Crystal, Theory, Remark, Hole barrier from the first layer into the second [eV]
"interface of β-Ga1.5Al0.5O3 with β-Al0.75In0.5Ga0.75O3, coherently strained to (001)-oriented β-Al1.5In0.5O3", an ML model of a dielectric-dependent hybrid + spin-orbit coupling, this method failed a lab check, -0.1